Neural-network predictions for real and hypothetical materials (not calculations).

ZrNiLa2O6 (P2_1/c), pair of Ni_Zr and Zr_Ni antisite defects, charge: 0 by ML-r²SCAN+U → formation energy of a close antisite pair 0.8 eV
HfZr5N8 (P21) by ML-r2SCAN → G 113 GPa
GdTa6Ge3Se6 (C2/m), (001) surface by ML-r2SCAN → work function Φ 4.0 eV
Y3Te4 (Cmmm) by ML-r2SCAN → formation enthalpy -1.7 eV/atom
Ba4La4Sr (I4/m) by ML-r2SCAN → bare plasma frequency ωpl 1.6 eV
Cs2RaMg2V2MoO12 (Pnma) by ML-HSE06 → estimated energy band gap 4.8 eV
UCu7 (I41/a), (100) surface by ML-RPBE → C adsorption energy (RPBE) 2.4 eV
amorphous La0.53Lu0.2Bi0.15Mg0.12O1.44 by ML-r2SCAN (remark: a learned potential made the glass) → static relative permittivity 22
cubic AlP(110)/cubic RbI(100) junction by ML-r²SCAN+rVV10 (remark: this method failed a lab check) → interfacial work of separation 0.2 J m⁻²
Rb2ThCl8 (C2/m) by ML-r²SCAN+rVV10 → conduction-band effective mass 14 m0
ZnxMg1−xSe (x = 0.75)/InAs1−xPx (x = 0.5), coherently strained to (001)-oriented GaP by ML-HSE06 + SOC (remark: this method failed a lab check) → valence band offset Ev(first layer) − Ev(second layer) -1.1 eV
PdRuNb6 (Pm-3) by ML-r2SCAN → estimated energy band gap 0.0 eV